{"formula": "Th6B", "sg": "Pmma", "xc": "ML-r2SCAN meta-GGA", "formation enthalpy [eV/atom]": -0.03}
{"formula": "Zn(OH)Cl", "sg": "P-3m1", "xc": "ML-HSE06+D3", "formation enthalpy [eV/atom]": -1.27}
{"formula": "Pd2RuAl", "sg": "Fm-3m", "xc": "ML-r2SCAN meta-GGA", "formation enthalpy [eV/atom]": -0.33}
{"formula": "LaAgTa2O7", "sg": "Imma", "xc": "ML-r2SCAN meta-GGA", "formation enthalpy [eV/atom]": -2.94}
{"formula": "Y2Hf3PS6", "sg": "Cmm2", "xc": "ML-r²SCAN+rVV10", "formation enthalpy [eV/atom]": -1.94}
{"formula": "MgZn2S3", "sg": "Imm2", "xc": "ML-r²SCAN+rVV10", "formation enthalpy [eV/atom]": -1.20}
{"formula": "Nb3IrSi4", "sg": "P-6m2", "xc": "ML-r2SCAN meta-GGA", "formation enthalpy [eV/atom]": -0.59}
{"formula": "Y3Ge3Si2", "sg": "Fdd2", "xc": "ML-r2SCAN meta-GGA", "formation enthalpy [eV/atom]": -0.72}
{"formula": "CeAgPb", "sg": "P63/mmc", "xc": "ML-r2SCAN meta-GGA", "formation enthalpy [eV/atom]": -0.47}
{"formula": "NaAg2SbO4", "sg": "I-42m", "xc": "ML-r²SCAN+rVV10", "formation enthalpy [eV/atom]": -1.03}
{"formula": "CdBeTe2", "sg": "Pna21", "xc": "ML-HSE06+D3", "formation enthalpy [eV/atom]": -0.48}
{"formula": "LaBi7Ti6O24", "sg": "P1", "xc": "ML-r2SCAN meta-GGA", "formation enthalpy [eV/atom]": -2.47}